ML estimates (not simulated directly)

ML-r2SCAN run on Hf2NiPbPd2 (P63/mmc) finished: energy of formation = -0.52 eV per atom